Learned estimates of DFT results for real and hypothetical materials

Compound & Functional & Shortest interfacial contact distance [Å] \\
\hline
cubic VN(100)/orthorhombic Zn₂PN₃(100) stack & ML-r²SCAN+rVV10 & 2.06 \\
hexagonal Lu(0001)/cubic Mo₃Si(111) stack & ML-r²SCAN+rVV10 & 2.69 \\
cubic TiN(100)/orthorhombic MoP₂(010) stack & ML-r²SCAN+rVV10 & 2.59 \\
hexagonal Zr(10-11)/monoclinic Ca₃V₂O₈(201) stack & ML-r²SCAN+rVV10 & 2.06 \\